Calculated results with some random noise added

{"formula": "rhombohedral YOF", "case": "Ca_i diffusion, charge state +2", "xc": "approximate r²SCAN", "remark": "In r2SCAN the search met a form with two or more host atoms on other elements' sites, 2.2 eV under the path's top", "migration barrier (in all three dimensions) [eV]": 3.39}